Estimated by a model fitted to DFT

formula  functional  remark  work of separation per unit area [J m⁻²]
C2/m Al2O3(100) on I4/mmm K2MgH4(001)  surrogate r2SCAN+rVV10  -  0.4
Fd-3m LaRu2(100) on Pnma PtGe(001)  surrogate r2SCAN+rVV10  -  3
B1 KF(100)/rhombohedral Bi2GeTe4(0001) junction  surrogate r2SCAN+rVV10  -  0.2
4H SiC(11-20)/cubic antiperovskite Sr3BiN(100) junction  surrogate r2SCAN+rVV10  -  1.9
Cu3Au-type VIr3(100)/monoclinic AlGa3N4(010) [wurtzite (11-20)] junction  surrogate r2SCAN+rVV10  this method failed a lab check: work of separation  4.2
cubic V3Sb(110)/hexagonal PtSn(10-10) junction  surrogate r2SCAN+rVV10  -  3.9
face-centered cubic Au(111)/Fe2P-type Pd2Si(11-21) junction  surrogate r2SCAN+rVV10  -  2.4
orthorhombic ThS2(001)/hexagonal CdSe(11-20) junction  surrogate r2SCAN+rVV10  -  0.5
cubic ZrC(100)/bct In(110) junction  surrogate r2SCAN+rVV10  -  1.7
1T-PtTe2(0001)/cubic spinel ZnAl2S4(111) junction  surrogate r2SCAN+rVV10  this method failed a lab check: work of separation  0.7
cubic NbC(100)/NaCl-type PaAs(100) junction  surrogate r2SCAN+rVV10  -  1.7
monoclinic Te2O5(100)/hexagonal WS2(0001) junction  surrogate r2SCAN+rVV10  -  0.6
cubic TaN(100)/rhombohedral Ba3As2O8(01-12) junction  surrogate r2SCAN+rVV10  this method failed a lab check: work of separation  1.2
tetragonal FePt(100)/α-Co2Si(100) junction  surrogate r2SCAN+rVV10  -  5.1
orthorhombic TiSi(110)/tetragonal InBi(001) junction  surrogate r2SCAN+rVV10  -  1.1
monoclinic TaS3(10-2)/tetragonal Pt2Si(112) junction  surrogate r2SCAN+rVV10  -  0.7
tetragonal Sr3Ti2O7(001)/cubic AgBr(100) junction  surrogate r2SCAN+rVV10  -  1
hcp Er(10-11)/tetragonal CoSn2(100) junction  surrogate r2SCAN+rVV10  -  2.8
orthorhombic Sb2S3(101)/α-CaF2(110) junction  surrogate r2SCAN+rVV10  -  0.3
cubic HfW2(110)/cubic MgAu(110) junction  surrogate r2SCAN+rVV10  -  3.1
Pm-3m ScPd3(110) on Fm-3m LaS(100)  surrogate r2SCAN+rVV10  -  2.3
cubic LaNi2(111)/rhombohedral RbLaSe2(0001) junction  surrogate r2SCAN+rVV10  this method failed a lab check: work of separation  0.5
tetragonal BaTiO3(110)/orthorhombic Bi2GeO5(110) junction  surrogate r2SCAN+rVV10  -  1.3
cubic La(111)/rutile-type CoF2(100) junction  surrogate r2SCAN+rVV10  this method failed a lab check: work of separation  3